Within ML-r²SCAN+rVV10, a (100)-oriented surface of orthorhombic Ag2GeTe3 (Cmc2_1) (from the bulk band edges) is found to have a valence band maximum below the vacuum level of 4.90 eV.

Within ML-r²SCAN+U, a (01-15)-oriented surface of rhombohedral Gd6PtBa2O12 (R-3) (from the bulk band edges) is found to have a valence band maximum below the vacuum level of 4.39 eV.

A (001)-oriented surface of monoclinic HfSi23O48 (C2/m) (from the bulk band edges) was studied in ML-r2SCAN, where its valence band maximum below the vacuum level equals 8.43 eV.

The (001) surface of Cu2SeO4 (Fddd) (from the bulk band edges) was studied in ML-HSE06, where its valence band maximum below the vacuum level equals 6.55 eV.

A (11-1)-oriented surface of monoclinic W2CrAlO8 (P2/c) (from the bulk band edges) was studied in ML-r²SCAN+U, where its valence band maximum below the vacuum level equals 5.76 eV.

A (100)-oriented surface of orthorhombic CdSn2S3 (Cmc2_1) (from the bulk band edges) was studied in ML-HSE06, where its valence band maximum below the vacuum level equals 5.28 eV.

Within ML-r2SCAN, a (010)-oriented surface of triclinic MgCu7Y8O20 (P1) (from the bulk band edges) is found to have a valence band maximum below the vacuum level of 5.10 eV.

Within ML-HSE06, a (001)-oriented surface of X1 phase YSO (from the bulk band edges) is found to have a valence band maximum below the vacuum level of 7.12 eV.

A (0001)-oriented surface of trigonal Al2NiSe4 (P-3m1) (from the bulk band edges) was studied in ML-r²SCAN+rVV10, where its valence band maximum below the vacuum level equals 4.75 eV.

A (001)-oriented surface of monoclinic MgGd2O4 (C2/m) (from the bulk band edges) was studied in ML-r2SCAN, where its valence band maximum below the vacuum level equals 6.06 eV.

Within ML-HSE06, the (010) surface of Mg3Nb2O8 (Cmce) (from the bulk band edges) is found to have a valence band maximum below the vacuum level of 9.25 eV.

A (110)-oriented surface of tetragonal SnInAlS (I-42d) (from the bulk band edges) was studied in ML-r²SCAN+rVV10, where its valence band maximum below the vacuum level equals 4.80 eV.

Within ML-r²SCAN+rVV10, a (210)-oriented surface of orthorhombic Na2Te3 (Pnma) (from the bulk band edges) is found to have a valence band maximum below the vacuum level of 4.68 eV.

Within ML-r2SCAN, a (210)-oriented surface of orthorhombic SnB4S7 (Pmn2_1) (from the bulk band edges) is found to have a valence band maximum below the vacuum level of 5.80 eV.

A (10-11)-oriented surface of rhombohedral Mo2Ta2O11 (R-3m) (from the bulk band edges) was studied in ML-HSE06, where its valence band maximum below the vacuum level equals 10.28 eV.

Within ML-HSE06, the (023) surface of SrBeHf2N4 (Cmcm) (from the bulk band edges) is found to have a valence band maximum below the vacuum level of 4.24 eV.

The (0001) surface of SrBeBiH (P-3m1) (from the bulk band edges) was studied in ML-r2SCAN, where its valence band maximum below the vacuum level equals 2.76 eV.

Within ML-r2SCAN, a (100)-oriented surface of monoclinic LuBiTe3 (C2/m) (from the bulk band edges) is found to have a valence band maximum below the vacuum level of 5.14 eV.

A (10-10)-oriented surface of hexagonal CoNa6Te4 (P6_3mc) (from the bulk band edges) was studied in ML-HSE06, where its valence band maximum below the vacuum level equals 4.18 eV.

Within ML-r2SCAN, a (110)-oriented surface of orthorhombic VHgCu2S4 (Pmn2_1) (from the bulk band edges) is found to have a valence band maximum below the vacuum level of 5.14 eV.

A (102)-oriented surface of orthorhombic ScLaSr2O5 (P2_12_12) (from the bulk band edges) was studied in ML-r2SCAN, where its valence band maximum below the vacuum level equals 4.39 eV.

Within ML-r2SCAN, a (010)-oriented surface of orthorhombic ZrAg2O3 (P2_12_12_1) (from the bulk band edges) is found to have a valence band maximum below the vacuum level of 5.61 eV.

A (101)-oriented surface of monoclinic Ag2InCa2S2F9 (Cc) (from the bulk band edges) was studied in ML-r2SCAN, where its valence band maximum below the vacuum level equals 6.23 eV.

Within ML-HSE06, the (010) surface of LiZnBO3 (Cc) (from the bulk band edges) is found to have a valence band maximum below the vacuum level of 7.46 eV.